Source of all values: a machine-learned model estimating the named method's output, not calculations or measurements. Some random noise has been added.

Density functional theory with surrogate r2SCAN puts the dopant segregation energy (best interface site relative to the semiconductor interior, negative if the interface is preferred) for Pd at an interstitial site at the junction of amorphous Nb0.9Ti0.1O2.45 and SiGe(001) (remark: an idealized interface; a learned potential made the glass) at -0.8 eV.
The predicted relaxed work of adhesion for Rh(111) bonded to MoN(10-11) (δ-MoN structure) with Ti at a dose of 8.5e14 cm^-2 in between (remark: this method has passed no lab check, and failed one on pairs that react), using surrogate r2SCAN+rVV10, is 4.9 J/m2.
Entry for RuO2(100) (rutile structure) coated with Au(111), with Zr at 3/4 monolayer coverage at the boundary (remark: this method has passed no lab check, and failed one on pairs that react): surrogate r2SCAN+rVV10 relaxed film-substrate work of separation = about 1.6 J/m².
The surrogate HSE06 result for the binding energy (drop in energy from two distant neutral defects to one neutral pair) of the product of interstitial Ni falling into the V_O defect in La2O3 (P-3m1) is about 2.1 eV.
Checked the surrogate HSE06 neutral-pair binding energy (positive when the pair is more stable than its separate neutral parts) for one Be atom in place of a host Zr atom and interstitial Pt side by side in monoclinic ZrO2 and got 6.3 eV.
The table lists the surrogate r2SCAN relaxed work of separation (cost per unit area of detaching the film, with the impurity on the more favourable face) for Pt(111) bonded to HfO2(-111) (baddeleyite structure) with Al at 0.38 monolayer coverage in between (remark: not checked against measurements) as 1.19 J/m².
For the interstitial trapping energy (energy before capture minus energy after, neutral charge states throughout) of a vacancy with three Al on neighbouring lattice sites in Si after capturing the N interstitial, surrogate HSE06 yields 5.5 eV.
Estimated interface segregation energy (referenced to the dopant inside the semiconductor, negative if the best interface site attracts it) for Te at a site normally held by Si in the interfacial region of IrO2/Si(111) (remark: an idealized interface) (surrogate r2SCAN): about -3.3 eV.
This section concerns the nearest-neighbour configuration of a single Co interstitial and Si occupying one La site in hexagonal La2O3, whose binding energy (energy released when two neutral defects form a neutral pair) in surrogate HSE06 is 0.85 eV.
We consider rhombohedral LaAlO3 in which a vacant Al site has captured interstitial Ni, for which the surrogate HSE06 binding energy (cost of moving the two defects far apart, all species neutral) is 7.9 eV.
Next is the nearest-neighbour configuration of the Sn_Si substitutional defect and Sb on the Ge sublattice in SiGe, ordered as zinc blende (the real alloy is random), where surrogate HSE06 puts the neutral-pair binding energy (positive when the pair is more stable than its separate neutral parts) at about 0.6 eV.
For the bulk-to-interface transfer energy (dopant energy at the best interface site minus that in the semiconductor) for the Ir (fcc)/Si(110) heterointerface hosting the Sc_i defect (remark: an idealized interface), the surrogate r2SCAN value is -4.0 eV.
Next is a substitutional Si atom at the interface of Ge(001) with an overlayer of Ni2Si (Co2Si type) (remark: an idealized interface), where surrogate r2SCAN puts the segregation energy at -0.49 eV.
Density functional theory with surrogate r2SCAN+rVV10 puts the relaxed work of separation for Sn(100) bonded to wolframite-type ZnWO4(010) with S at a coverage of 1/3 ML in between (remark: this method failed a lab check: a work of adhesion's change between two substrates) at 0.6 J/m².
The surrogate HSE06 data give the neutral binding energy (referenced to the two isolated neutral defects, positive if pairing is favoured) for InP containing one O atom in place of a host P atom and one Zr atom in place of a host In atom as nearest neighbours as 0.5 eV.
Here the incremental binding energy (separate cluster and interstitial minus the combined complex, all neutral) for an extra Pt atom between lattice sites attached to the Sb3V complex in silicon is given by surrogate HSE06 as 2.3 eV.
The surrogate r2SCAN data give the segregation energy (dopant energy at the best interface site minus that inside the semiconductor) for an extra C atom between lattice sites at the junction of Yb3Ge5 and Si(111) (remark: an idealized interface) as -1.3 eV.
